* amorphous Te-Sb-S (18 at.% Sb and 10 at.% S, balance Te): ML-r2SCAN+rVV10 (remark: a learned potential made the glass) Young's modulus 20.1 GPa
* amorphous Se-Ga-Te (15 at.% Ga and 10 at.% Te, balance Se): ML-r2SCAN+rVV10 (remark: a learned potential made the glass) Young's modulus 18.0 GPa
* amorphous B39Ni21Ti23Co17: ML-DFT-r2SCAN (remark: a learned potential made the glass; the modulus is about 15% above a fully relaxed glass's) Young's modulus 206 GPa
* amorphous Si-P-Na-O (cation ratio Si:P:Na = 77:16:7): ML-r2SCAN+rVV10 (remark: a learned potential made the glass) Young's modulus 59 GPa